# Neural-network predictions for materials that may not exist (not calculations)

ML-DFT-r2SCAN run on Al1 Re1 Si1 W1 (P4/nmm), point defect V_Si⁰, Si-rich growth conditions finished: defect formation energy = 2.86 eV